Estimates from a network trained on simulations for real and hypothetical materials

Cd2O7Ta2 [P2/c]
functional: ML-r2SCAN
predicted energy gap: 3.45 eV

PbCu2MgSe4 [I-4]
functional: ML-r2SCAN
predicted energy gap: 0.00 eV

Co4AlN5 [I-4]
functional: ML-r2SCAN
predicted energy gap: 0.00 eV

AlV2Se4 [P3m1]
functional: ML-r²SCAN+rVV10
predicted energy gap: 0.08 eV